# Approximate values from a learned model (not calculations)

When F-43m CdTe(110) on Cmcm CrB(010) is calculated with ML-r2SCAN+rVV10 (remark: this method failed a lab check), the work of separation is 1.93 J/m².